Estimated by a model fitted to DFT

Crystal, Symmetry, Case, Functional, Result
CdTe, F-43m, "+4 state of Ta(i), zinc-blende", ML-estimated r2SCAN, energy barrier for diffusion (excluding formation) 1.43 eV
zinc-blende GaAs, -, diffusing Cu interstitials [+2], estimated HSE06, migration barrier 0.38 eV
HfO2, -, "Pd_i^+3, polar orthorhombic", estimated HSE06, migration energy 3.05 eV
Sc2O3, Ia-3, "N migration by the interstitial mechanism, bixbyite, charge -1", surrogate r2SCAN, energy barrier for diffusion (excluding formation) 1.48 eV
Al2O3, -, "Br interstitial, q = +3, θ-phase", ML-r2SCAN, migration barrier 0.96 eV
Ga2O3, C2/m, "Pd migration by the interstitial mechanism, β-phase, charge 0", estimated r2SCAN, hopping barrier for long-range diffusion 0.36 eV
Y2O3, Ia-3, "interstitial S in charge state 0, bixbyite", ML-r2SCAN, activation energy for migration 1.27 eV
BN, F-43m, "interstitial Au diffusion, zinc-blende, charge +1", estimated HSE06, migration energy 1.64 eV
GeO2, P42/mnm, "diffusing N interstitials in the +2 charge state, rutile", ML-estimated r2SCAN, migration enthalpy 1.48 eV
YOF, -, "interstitial Sb in charge state +1, rhombohedral", ML-predicted HSE06, activation energy for migration 1.48 eV
InP, F-43m, "Mo migration by the interstitial mechanism, zinc-blende, charge +2", ML-r2SCAN, migration enthalpy 1.19 eV
SiC, F-43m, "interstitial Ta with charge +5, 3C", ML-predicted r2SCAN, diffusion barrier 3.15 eV
Ti, -, "Na on Ti moving with a neighbouring V_Ti, hcp", estimated r2SCAN, migration energy 0.87 eV
Ge, Fd-3m, "Ni migration by the vacancy mechanism, diamond-cubic, on Ge's site, paired with a vacancy of Ge, charge -2", ML-r2SCAN, activation energy for migration 1.08 eV
ZnTe, -, "Au_int^+1, zinc-blende", ML-r2SCAN, rate-limiting migration barrier 0.37 eV
BeO, -, "Ta interstitial, q = +5, wurtzite", estimated HSE06, migration energy 3.36 eV
GaP, -, "Zr interstitial in the +1 charge state, zinc-blende", estimated r2SCAN, kinetic barrier to long-range diffusion 1.99 eV
TaC, Fm-3m, "Cr migration by the vacancy mechanism, rock-salt, on C's site, paired with a vacancy of C", ML-predicted r2SCAN, migration barrier 4.13 eV
SiGe, F-43m, "Mg in interstitial configuration in the 0 charge state, ordered zinc-blende", ML-predicted r2SCAN, hopping barrier for long-range diffusion 1.29 eV
BAs, -, "Zr_B + V_B complex [-2], zinc-blende", ML-predicted HSE06, migration energy 3.91 eV
bixbyite In2O3, -, O-site I with an adjacent O vacancy in the +3 charge state, ML-estimated HSE06, migration energy 2.41 eV
GaSb, F-43m, "Be interstitial in the +2 charge state, zinc-blende", ML-HSE06, migration barrier 0.45 eV
rutile SnO2, -, "interstitial C atoms, q = 0", ML-estimated r2SCAN, kinetic barrier to long-range diffusion 1.61 eV
TiSi2, -, "Ti-site B with an adjacent Ti vacancy, C54", ML-predicted r2SCAN, migration barrier 3.21 eV